Estimates for ideal, clean interfaces

Pm-3m MgAu(110) on Fm-3m CoSi2(110)
functional: surrogate r2SCAN+rVV10
work of separation: 2.27 J m-2